compound	space group	case	method	remark	result
CaMn2Tl6O6	P21	(10-1) surface	ML-r²SCAN+rVV10	-	specific surface energy 0.36 J m⁻²
I4$_1$/amd yttrium disilicide (001) deposited on Pnnm iron diarsenide (101)	-	-	ML-r²SCAN+rVV10 with HSE06 band edges	this method failed a lab check	Schottky barrier Φ$_n$ 0.66 eV
Zr-Pt compound Zr$_2$Pt	I4/mcm, tetragonal	-	ML-DFT (PBEsol)	-	formation energy -0.76 eV/atom
amorphous B66H19Zr7O8 at 1.809 g/cm³	-	-	ML-r2SCAN meta-GGA	a learned potential made the glass	dielectric constant κ (static) 10.9